Machine-learning estimates, not calculations

{"compound": "hexagonal Nb3Se4(10-10) grown on cubic BaSnO3(110)", "method": "surrogate r2SCAN+rVV10", "remark": "this method failed a lab check: work of separation", "W_sep [J/m^2]": 1.6}
{"compound": "rhombohedral RbTmS2(10-14) grown on hexagonal AlN(11-20)", "method": "surrogate r2SCAN+rVV10", "W_sep [J/m^2]": 0.9}
{"compound": "cubic HoTl(110) grown on tetragonal BaCu2O2(101)", "method": "surrogate r2SCAN+rVV10", "remark": "this method failed a lab check: work of separation", "W_sep [J/m^2]": 2}
{"compound": "tetragonal Ti2N(110) grown on orthorhombic Pd2B(101)", "method": "surrogate r2SCAN+rVV10", "W_sep [J/m^2]": 4.4}
{"compound": "B2 TiRe(111) grown on B2 TiTc(111)", "method": "surrogate r2SCAN+rVV10", "W_sep [J/m^2]": 8.3}
{"compound": "P-3m1 Co2AlSi2(01-11) on Fd-3m ScNi2(110)", "method": "surrogate r2SCAN+rVV10", "W_sep [J/m^2]": 3.8}
{"compound": "scheelite-type CaMoO4(001)–Mo(110) interface", "method": "surrogate r2SCAN+rVV10", "remark": "this method failed a lab check: a work of adhesion's change between two substrates", "W_sep [J/m^2]": 1.8}
{"compound": "oP10-CrB4(100) grown on loellingite FeAs2(001)", "method": "surrogate r2SCAN+rVV10", "remark": "this method failed a lab check: work of separation", "W_sep [J/m^2]": 4.3}